Output of a DFT surrogate for materials that may not exist (not first-principles results).

formula, space group, method, vibrational contribution to the free energy at 1000 K [meV/atom]
IrSbSe, No. 198, ML-r2SCAN+rVV10, -374